| crystal | symmetry | case | functional | remark | result |
|---|---|---|---|---|---|
| (B₂O₃)₀.₇₃(Al₂O₃)₀.₂₇ glass | - | - | ML-r2SCAN with HSE06's shift | a learned potential made the glass; this method failed a lab check | predicted Tauc gap 7.30 eV |
| SrCeGe₂O₇ | C2 | vacancy-mediated Sr self-diffusion, ion charge: 2, path: the easiest | ML-r2SCAN on a learned potential's paths | - | migration energy 2.14 eV |
| (010) K₂AuV surface | P2₁/m | - | ML-r²SCAN | - | work function φ 1.96 eV |
| CsHgIF2 | Cmcm | - | ML-r2SCAN+rVV10 | - | conduction-band effective mass 0.49 m_e |